Estimates from a network trained on simulations for materials that may not exist (not first-principles results):

[ML-hybrid DFT (HSE06)] Cd1 Cu1 F6 Tl2 (space group I4/mmm, tetragonal): predicted energy gap = 3.91 eV
[ML-DFT (r2SCAN)] NH4In4I5 (space group Cmm2): K_0 = 11.6 GPa
[ML-HSE06 + SOC] GaAsSb (25% Sb)/Al0.6875Ga0.3125As0.9375P0.0625, strained to GaAs (001) (remark: this method failed a lab check): valence band lineup (GaAs0.75Sb0.25 measured from Al0.6875Ga0.3125As0.9375P0.0625) = 0.82 eV
[ML-DD-r2SCANH with spin-orbit coupling] Cs2 O4 Se1 (space group Pnma, orthorhombic): predicted energy gap = 8.68 eV
[ML-DFT (r2SCAN)] In2 La1 Mg3 (space group Cmc21, orthorhombic): shear modulus G = 26.2 GPa
[ML-r2SCAN with hybrid band edges] a-Pr0.7Ba0.3O0.82N0.35/Ge gate stack (remark: a learned potential made the glass; this method failed a lab check; 4f levels left out): electron barrier height = 1.12 eV
[ML-DFT (r2SCAN)] (10-14) Ba2 Mg1 Pd2 surface (space group R-3m, rhombohedral): oxygen adsorption energy calculated with the r²SCAN functional = -2.09 eV
[ML-r2SCAN+D3] Ge50Si7Se43 glass (at.%) (remark: a learned potential made the glass): formation energy = -0.09 eV atom⁻¹
[ML-r2SCAN+rVV10 with HSE06 band edges] NbSe2/WSi2N4 monolayer junction (remark: this method failed a lab check): n-type barrier height = 2.36 eV
[ML-r2SCAN+rVV10] Nb2O5–HfO2 glass (42.9 mol% Nb2O5, 57.1 mol% HfO2) (remark: a learned potential made the glass): E-modulus = 92 GPa
[ML-DFT (r2SCAN)] Ho1 La1 O2 Se1 (space group Pnma, orthorhombic): E_f = -3.39 eV atom⁻¹
[ML-DFT (r2SCAN)] K2LiSb3O9 (space group I4/mmm): average electron effective mass = 0.35 mₑ
[ML-r2SCAN+rVV10] Mg4 Na1 Ru1 (space group I4/mcm, tetragonal): shear modulus G = 20.9 GPa
[ML-r2SCAN+rVV10] Bi1 Fe1 La2 Y1 (space group P4/mmm, tetragonal): E_f = -0.46 eV atom⁻¹
[ML-r2SCAN+rVV10] K9Sc3Sn2Sb4Te8Se12 (space group P21/c) (remark: without LO-TO splitting): ω_max(Γ) = 260 1/cm
[ML-DFT (r2SCAN)] (01-12) Ca3 O6 Te1 surface (space group R-3, rhombohedral), from the bulk band edges: ionization potential (IP) = 5.34 eV